Surrogate-model predictions

At the estimated r2SCAN+rVV10 level, a cubic Na₂Te (111)/cubic PbS (100) junction shows a work of separation of 0.41 J/m2.

At the estimated r2SCAN+rVV10 level, a hexagonal Zn (0001)/rhombohedral RbLuS₂ (0001) junction (remark: this method failed a lab check: work of separation) shows a work of separation of 0.28 J/m2.

At the estimated r2SCAN+rVV10 level, P4/mmm NbRu(110) on P-6m2 MoP(10-11) shows a work of separation of 4.65 J/m2.

According to estimated r2SCAN+rVV10, a tetragonal ThSiO₄ (100)/orthorhombic CaSO₄ (001) junction has a work of separation of 0.67 J/m2.

At the estimated r2SCAN+rVV10 level, a hexagonal SrPd₅ (0001)/hexagonal ThNi₂ (0001) junction shows a work of separation of 4.15 J/m2.

At the estimated r2SCAN+rVV10 level, a hexagonal Pm (0001)/cubic PrMg₂ (111) junction shows a work of separation of 2.05 J/m2.

At the estimated r2SCAN+rVV10 level, a hexagonal Ti₂GaC (0001)/tetragonal Sr₂Nb₅O₉ (001) junction shows a work of separation of 2.52 J/m2.

According to estimated r2SCAN+rVV10, a hexagonal MoC (101̄0)/W (110) [Pm3̄n] junction has a work of separation of 5.85 J/m2.